Machine-learning estimates, not calculations

We ran estimated r²SCAN+rVV10 on Ccce AuSn4(010) on R-3m HgIn(11-20) and found that its work of separation is 0.95 J m-2. We ran estimated r²SCAN+rVV10 on the yttrium hexaboride (110)/indium monosulfide (100) interface (remark: this method failed a lab check: work of separation) and found that its work of separation is 1.13 J m-2. We ran estimated r²SCAN+rVV10 on Ni(001) on MoC(10−10) (tungsten carbide structure) (remark: this method has passed no lab check, and failed one on pairs that react) and found that its work of separation is 4.93 J m-2. We ran estimated r²SCAN+rVV10 on Pna21 BeSiN2(100) on P21/c ZrO2(110) and found that its work of separation is 2.13 J m-2. When the calcium (100)/PtSb (10-10) interface is calculated with estimated r²SCAN+rVV10, the work of separation is 1.99 J m-2. When the zirconium tritelluride (001)/tin(IV) fluoride (001) interface is calculated with estimated r²SCAN+rVV10 (remark: this method failed a lab check: work of separation), the work of separation is 0.24 J m-2. We ran estimated r²SCAN+rVV10 on the zinc silicon arsenide (100)/cubic carbon (100) interface and found that its work of separation is 2.61 J m-2. When Ta-terminated tantalum diboride (0001) with a titanium aluminide (101) overlayer is calculated with estimated r²SCAN+rVV10 (remark: this method has passed no lab check, and failed one on pairs that react), the work of separation is 4.6 J m-2. We ran estimated r²SCAN+rVV10 on the lanthanum oxychloride (001)/cubic copper(I) iodide (100) interface and found that its work of separation is 0.39 J m-2. When Pm-3m YB6(110) on I4/mmm Gd2BiO2(103) is calculated with estimated r²SCAN+rVV10, the work of separation is 1.97 J m-2. When I4/mmm TaNi2(001) on P4/nmm ZrSiSe(001) is calculated with estimated r²SCAN+rVV10, the work of separation is 1.71 J m-2. When the nickel monoaluminide (110)/K2HgO2 (001) interface is calculated with estimated r²SCAN+rVV10 (remark: this method failed a lab check: work of separation), the work of separation is 0.5 J m-2.